Machine-learning estimates, not calculations

Task: estimate the surrogate r2SCAN+rVV10 result for ruthenium diboride (001) [Pmmn] grown on palladium monotelluride (10-10) [P63/mmc].
Answer: work of separation 2.44 J/m²

Task: estimate the surrogate r2SCAN+rVV10 result for scandium monoselenide (100) [Fm-3m] grown on Sr3Ti2O7 (001) [I4/mmm] (remark: this method failed a lab check: work of separation).
Answer: work of separation 1.75 J/m²